Neural-network predictions for possibly hypothetical materials (not simulated directly):

Task: estimate the ML-r2SCAN+rVV10 result for Hf–Ge–O glass (30 at.% Hf, 3.3 at.% Ge and 66.7 at.% O) (remark: a learned potential made the glass).
Answer: density 9.01 g/cm³

Task: estimate the ML-r2SCAN+rVV10 result for amorphous Al₀.₄₇Si₀.₂₃B₀.₁₈Ca₀.₁₂O₁.₅₅₅ (remark: a learned potential made the glass).
Answer: density 2.64 g/cm³

Q: What does ML-r2SCAN+rVV10 give for amorphous Bi₀.₈₁Ba₀.₁₉OxNy (N/(N+O) = 0.06) (remark: a learned potential made the glass)?
A: The density is 7.45 g/cm³.

Q: What does ML-r2SCAN give for amorphous Ti61Nb29B10 (remark: a learned potential made the glass)?
A: The density is 5.79 g/cm³.

Q: What does ML-r2SCAN give for amorphous B₃₁Ni₂₆Ta₅Zr₃₈ (remark: a learned potential made the glass)?
A: The density is 7.40 g/cm³.

Q: What does ML-r2SCAN+rVV10 give for amorphous Si39Al37B24 oxynitride with 38% N (remark: a learned potential made the glass)?
A: The density is 2.69 g/cm³.

Task: estimate the ML-r2SCAN+rVV10 result for amorphous Zr64Ca23K13 oxide (remark: a learned potential made the glass).
Answer: density 4.58 g/cm³

Q: What does ML-r2SCAN+rVV10 give for amorphous Co59Si41 oxynitride with 39% N (remark: a learned potential made the glass)?
A: The density is 4.12 g/cm³.